scandium thorium tantalum oxide (ScThTaO6) (space group P4_2nm, tetragonal); ML-r2SCAN; absolute hydrostatic piezoelectric constant d_h 0.56 pC/N
mercury beryllium selenide (HgBeSe2) (space group I-42d, tetragonal), La_Hg center; ML-r²SCAN with HSE06 band edges (remark: further charges may be stable); (1+/0) charge transition level below the CBM 0.00 eV
ordered Sr0.5Ca0.5SnS3 (space group Pnma, orthorhombic); ML-r²SCAN+rVV10; elastic constant C13 38 GPa
La-Pt-Li-Ni compound LaPtLiNi2 (space group P4/nmm, tetragonal); ML-r2SCAN; mass per unit volume 9.2 g/cm3
TaInSi2O8 (space group I4_1/amd, tetragonal); ML-r²SCAN shifted to the HSE06 gap; estimated E_onset − E_g 0.249 eV
cesium lithium sulfide (CsLi2S3) (space group P-3m1, trigonal); ML-r²SCAN shifted to the HSE06 gap; n_o(589 nm) 2.00
R3m InSe(0001) on F-43m AlP(100); ML-r²SCAN+rVV10 with HSE06 band edges; E_c(film) - E_c(substrate) -1.31 eV
La-Mg-Ga compound LaMgGa (space group P-62m, hexagonal); ML-r2SCAN; ε_2 at 0.75 eV excluding the intraband (Drude) term 38.0